To the reader: each result here is what a machine-learned model estimates the named functional would give, not a calculation or measurement. Some random noise has been added.

[ML-HSE06] The binding energy (drop in energy from two distant neutral defects to one neutral pair) for the Zr_i defect and the Li interstitial side by side in bixbyite Sc2O3 is about -0.4 eV.
With the ML-HSE06 functional, the pair binding energy (neutral charge states, negative if unbound) for substitutional Sn on the Zr site adjacent to the Ba_Si substitutional defect in zircon, ZrSiO4 works out to 0.4 eV.
Our ML-HSE06 estimate of the binding energy (separated minus paired, all defects neutral) for a pair of adjacent defects in litharge-type SnO comprising a single Si atom replacing O and the Pd interstitial is 1.5 eV.
For reference, the ML-HSE06 binding energy (drop in energy from two distant neutral defects to one neutral pair) for a single Pd interstitial with the Ba-on-Cd substitution as its nearest neighbour in zinc-blende CdTe is 0.57 eV.
The defect-defect binding energy that ML-HSE06 assigns to one Mg atom in place of a host Al atom and Li at an interstitial site in adjacent positions in the α-Al2O3 lattice (remark: all defects neutral) is 6.84 eV.
System: the C_Si substitutional defect at an interface site in the W/Si(110) stack (remark: an idealized interface); functional: ML-r2SCAN; best-site segregation energy (interface minus semiconductor interior): -1.04 eV.
The value we adopt for the ML-HSE06 interstitial trapping energy (energy before capture minus energy after, neutral charge states throughout) of a vacancy with one Al on neighbouring lattice sites in Si after capturing a single Au interstitial is 4.6 eV.
ML-r2SCAN | the Al interstitial at the interface of Ge(110) with an overlayer of ZrVSi (remark: an idealized interface) | dopant segregation energy (positive if the dopant prefers the semiconductor interior to every interface site) | -2.9 eV
Note that the ML-r2SCAN interfacial segregation energy for a single S atom replacing Si at the buried interface of NiGe (MnP type)-covered SiGe(001) (remark: an idealized interface) is about -2.5 eV.
The pair stabilization energy (energy saved by combining two neutral defects into a neutral complex) obtained with ML-HSE06 for a pair of adjacent defects in C comprising one Ag atom in an interstitial position and the Sc_i defect is 4.4 eV.
Result for the nearest-neighbour configuration of Pd substituting for Ge and a single Zr interstitial in rutile GeO2, ML-HSE06 level, binding energy (neutral pair relative to its separate neutral parts, positive if bound): about 4.2 eV.
As for the Pd_i defect at an interface site in the NiZn/Si(001) stack (remark: an idealized interface), the minimum segregation energy (interface minus semiconductor interior, at the most favourable site) with ML-r2SCAN comes out at -1.9 eV.
In the ML-r2SCAN description of In occupying one Si site where ZrC (rock salt) meets Si(111) (remark: an idealized interface), the bulk-to-interface segregation energy is -1.3 eV.
The ML-r2SCAN prediction for the work of separation (relaxed separated slabs minus the joined interface, per unit area, with the impurity on its preferred side) of an interface holding 1.1e15 atoms/cm² of F between Pd(001) and ZrO2(110) (polar orthorhombic hafnia structure) (remark: not checked against measurements) is about 1.46 J/m2.
The predicted segregation energy (dopant energy at the best interface site minus that inside the semiconductor) for one N atom in place of a host Si atom at the interface that Si(111) forms with Ni3Ge (remark: an idealized interface), using ML-r2SCAN, is -1.68 eV.
